Surrogate-model predictions for materials that may not exist:

ML-HSE06 run on NaAsSe2 in Pbca, C on As's site (remark: further charges may be stable) finished: transition level above valence band (0/-1) = 0.69 eV